* Ni9CdAuSnN3 (space group #160), (0001) surface plane: ML-r²SCAN H adsorption energy (r2SCAN) -0.56 eV
* glassy Se86Si14: ML-r2SCAN+D3 (remark: a learned potential made the glass) energy of formation (E_form) -0.11 eV per atom
* Y7Zn3FeSi2Sn2Ge2 (space group #189): ML-r²SCAN plasma frequency 1.68 eV
* Sb(0001) on Hf-ended SrHfO3(010) (orthorhombic perovskite structure): ML-r2SCAN+rVV10 with HSE06 band edges Ec − EF at the interface 3.36 eV